Estimated by a model fitted to DFT

compound  symmetry  case  theory  remark  result
beta-Ga₂O₃  -  C–Be defect pair (C(Ga)–Be(Ga))  surrogate HSE  shallow levels aren't counted  (+1/0) CTL above the VBM 1.23 eV
β-Si3N4  P63/m  Mn on Si's site next to interstitial Mn  estimated HSE  shallow levels aren't counted  (+1/0) CTL above the VBM 1.75 eV
baddeleyite-type HfO₂  -  Ni–Mg defect pair (Niᵢ–Mg(Hf))  ML-estimated HSE  shallow levels aren't counted  (0/-1) CTL above the VBM 2.85 eV
molybdenite (MoS₂)  No. 194  Ti–Ga defect pair (Ti(Mo)–Ga(S))  ML-HSE  shallow levels aren't counted  (+1/0) CTL above the VBM 0.07 eV
alpha-Al2O3  R-3c  Be on Al's site next to Ti on Al's site  ML-HSE  shallow levels aren't counted  (+1/0) CTL above the VBM 0.69 eV
4H-SiC  -  N–K defect pair (Nᵢ–K(C))  surrogate HSE  shallow levels aren't counted  (-2/-3) CTL above the VBM 3.13 eV
AlN (aluminum nitride)  -  C–Se defect pair (Cᵢ–Se(N))  ML-estimated HSE  shallow levels aren't counted  (0/-1) CTL above the VBM 3.23 eV
wurtzite ZnO  P63mc  Sc on Zn's site next to Ti on Zn's site  ML-predicted HSE  shallow levels aren't counted  (+3/+2) CTL above the VBM 1.85 eV
A-La₂O₃  -  Li–Al defect pair (Liᵢ–Al(La))  ML-HSE  shallow levels aren't counted  (+1/0) CTL above the VBM 4.75 eV
cubic Y₂O₃  No. 206  S–Hf defect pair (S(O)–Hf(Y))  surrogate HSE  shallow levels aren't counted  (+5/+3) CTL above the VBM 0.68 eV
GaN (gallium nitride)  -  Hf–Cu defect pair (Hf(Ga)–Cu(Ga))  estimated HSE  shallow levels aren't counted  (0/-1) CTL above the VBM 1.27 eV
c-BN  -  Cu–C defect pair (Cuᵢ–C(B))  ML-HSE  shallow levels aren't counted  (+2/+1) CTL above the VBM 3.2 eV
Si  -  Cr–As defect pair (Crᵢ–As(Si))  ML-HSE  shallow levels aren't counted  (+1/0) CTL above the VBM 1.1 eV
HfZrO₄ (hafnium zirconium oxide)  No. 7  N–F defect pair (Nᵢ–F(O)), chemically ordered alloy  ML-estimated HSE  shallow levels aren't counted  (+3/+2) CTL above the VBM 1.78 eV
ZnSe (zinc selenide)  -  W–La defect pair (W(Zn)–La(Zn))  ML-predicted HSE  shallow levels aren't counted  (+2/+1) CTL above the VBM 1.23 eV
hafnon (HfSiO₄)  -  vacancy–Zr defect pair (v(O)–Zr(Hf))  ML-HSE  shallow levels aren't counted  (-1/-2) CTL above the VBM 6.27 eV